Predictions of a model fitted to DFT for materials that may not exist (not first-principles results).

Task: estimate the ML-r2SCAN+rVV10 result for hexagonal BeO(11-20) covered by orthorhombic LaRh(010) (remark: this method failed a lab check).
Answer: separation work 0.73 J/m^2

Task: estimate the ML-r²SCAN result for Sc3NiIr (Pmmn).
Answer: estimated band gap E_g 0.00 eV

Q: What does ML-r2SCAN+rVV10 give for the (110) face of orthorhombic SnMgBaTe4 (Ama2)?
A: The ionization energy is 5.72 eV.

Q: What does an ML model of the study of adsorption in HSE06 (starting from r2SCAN's structures) give for the (110) face of tetragonal CuRhTi (I4mm)?
A: The H adsorption energy (HSE06) is -0.72 eV.

Q: What does ML-r²SCAN give for triclinic CrSe2O3 (P1)?
A: The ΔH_f is -1.26 eV/atom.

Task: estimate the ML-r²SCAN result for orthorhombic Tl5Au2Tc (Amm2).
Answer: ΔH_f 0.08 eV/atom

Task: estimate the ML model of a learned potential result for amorphous Ta15.9Si10Y2.8Ti2.5O68.8.
Answer: density 5.08 g/cm^3

Task: estimate the ML-HSE06+SOC result for AlAsP (P content 81.25%)/GaSb, coherently strained to (110)-oriented In0.49Ga0.51As (remark: this method failed a lab check).
Answer: ΔE_c (GaSb relative to AlAs0.1875P0.8125) 0.36 eV

Q: What does ML-r2SCAN+rVV10 give for monolayer GeSe on TiTe2?
A: The work of adhesion W_adh for rigid separation is 0.33 J/m^2.

Q: What does ML-r2SCAN+rVV10 give for rhombohedral BiFeO3(11-20) covered by cubic Co2MnSi(110) (remark: this method failed a lab check)?
A: The separation work is 2.14 J/m^2.

Q: What does ML-r²SCAN give for monoclinic NiMgAcO6 (C2)?
A: The conduction-band effective mass is 7.0 m₀.

Q: What does ML-r2SCAN+rVV10 give for CaYZnSbTe2 (R-3m)?
A: The ΔH_f is -1.24 eV/atom.

Task: estimate the ML-r²SCAN result for the (100) surface of CaIn4O7 (P21).
Answer: ionization energy 5.86 eV

Q: What does ML-r²SCAN give for the (210) surface of TmMg (Pm-3m)?
A: The γ_surf is 1.22 J/m^2.

Task: estimate the ML-r²SCAN result for a dilute Ag solute in Pt (Fm-3m).
Answer: solution energy E_sol (elemental solute reference) 0.06 eV

Q: What does ML-r²SCAN give for the (10-1) face of monoclinic Pd5Te4 (P21)?
A: The workfunction is 4.89 eV.

Task: estimate the ML-r2SCAN+rVV10 result for CuP (Pbca).
Answer: estimated band gap E_g 0.00 eV

Task: estimate the ML-r²SCAN result for the (100) face of tetragonal Rh2CuTe4 (P-4m2).
Answer: workfunction 4.87 eV

Task: estimate the ML-r2SCAN+rVV10 result for amorphous Hf12.7Ta8.3P8La1.9O69.1 (remark: a learned potential made the glass).
Answer: Young's modulus 86 GPa

Task: estimate the ML-r2SCAN+rVV10 result for the (0001) face of rhombohedral Zn3Mg2TeS4 (R3m).
Answer: ionization energy 5.39 eV

Q: What does ML-r2SCAN+rVV10 with HSE06 band edges give for P63/mmc Na3As(10-11) on P-3m1 CaMg2Sb2(0001)?
A: The ΔE_v (Na3As relative to CaMg2Sb2) is -0.43 eV.

Task: estimate the ML-r2SCAN+rVV10 with HSE06 band edges result for the cubic ZrO2(110)/cubic BaZrO3(100) interface.
Answer: ΔE_v (ZrO2 relative to BaZrO3) -0.05 eV

Q: What does ML-r2SCAN+rVV10 give for amorphous Hf49N51 at 2.261 g/cm³ (remark: a learned potential made the glass)?
A: The ΔE_form is -1.75 eV/atom.

Task: estimate the ML-r²SCAN result for amorphous Si74B11Ca8Co7 oxynitride with 77% N (remark: a learned potential made the glass).
Answer: ε(0) 8.6